Approximate values from a learned model for real and hypothetical materials (not simulated directly).

Task: estimate the ML-r²SCAN result for Ba2AgO [P21/c].
Answer: incompressibility 32.2 GPa

Q: What does ML-DD-RSH-CAM give for N on S's site in BPS4 [I222] (remark: further charges may be stable)?
A: The trap level Et − Ev (1−/0) is 1.61 eV.

Task: estimate the ML-r2SCAN+rVV10 with HSE06 band edges result for zinc-blende zinc telluride (110) grown on rhombohedral alumina(011̄2).
Answer: valence-band edge of the film above that of the substrate 3.35 eV

Task: estimate the ML-r2SCAN+rVV10 result for a film of cubic magnesium sulfide (100) on cubic BaMoO₃(100) (remark: this method failed a lab check).
Answer: ideal work of separation (W_sep) 1.41 J m⁻²